Estimated by a model fitted to DFT

[estimated r²SCAN+rVV10] LaTe(100) (Fm-3m) grown on Fe2B(001) (I4/mcm): work of separation W_sep = 2 J m-2
[estimated r²SCAN+rVV10] Fd-3m LaRh2(110) on Fm-3m Al(110): work of separation W_sep = 3.7 J m-2
[estimated r²SCAN+rVV10] Pm-3m HfIr3(110) on Pnma Rb2ZnCl4(001) (remark: this method failed a lab check: work of separation): work of separation W_sep = 0.8 J m-2
[estimated r²SCAN+rVV10] NbN(10-12) (P-6m2) grown on RhTe(10-10) (P6_3/mmc): work of separation W_sep = 3.1 J m-2
[estimated r²SCAN+rVV10] PtIn2(111) (Fm-3m) grown on FeAs2(001) (Pnnm) (remark: this method failed a lab check: work of separation): work of separation W_sep = 1.8 J m-2
[estimated r²SCAN+rVV10] Ti5Se4(110) (I4/m) grown on TiSi2(010) (Cmcm): work of separation W_sep = 2.1 J m-2
[estimated r²SCAN+rVV10] RhSi(110) (P2_13) grown on ScNi2(110) (Fd-3m): work of separation W_sep = 4.6 J m-2
[estimated r²SCAN+rVV10] VC(110)/Cd(0001) interface (remark: this method has passed no lab check, and failed one on pairs that react): work of separation W_sep = 2.1 J m-2
[estimated r²SCAN+rVV10] Ir3Si(001) (I4/mcm) grown on SrMoO4(001) (I4_1/a) (remark: this method failed a lab check: work of separation): work of separation W_sep = 1.2 J m-2
[estimated r²SCAN+rVV10] Zr(0001) (P6_3/mmc) grown on Mo3Si(110) (Pm-3n): work of separation W_sep = 4.4 J m-2
[estimated r²SCAN+rVV10] Pm-3m PdCu3(100) on P21/m HfSe3(001) (remark: this method failed a lab check: work of separation): work of separation W_sep = 1.5 J m-2
[estimated r²SCAN+rVV10] P63/mmc Mo2GaC(0001) on Cmcm BaPd(010): work of separation W_sep = 2 J m-2
[estimated r²SCAN+rVV10] TiAl3(101) (I4/mmm) grown on MnGa(001) (P4/mmm): work of separation W_sep = 3.5 J m-2
[estimated r²SCAN+rVV10] CaGa4O7(20-1) (C2/c) grown on BaMg2As2(0001) (P-3m1): work of separation W_sep = 2.1 J m-2
[estimated r²SCAN+rVV10] Mo3Te4(11-20) (R-3) grown on AlAs(110) (F-43m) (remark: this method failed a lab check: work of separation): work of separation W_sep = 0.6 J m-2
[estimated r²SCAN+rVV10] LaRh2(111) (Fd-3m) grown on LaCrO3(110) (Pnma) (remark: this method failed a lab check: work of separation): work of separation W_sep = 2.4 J m-2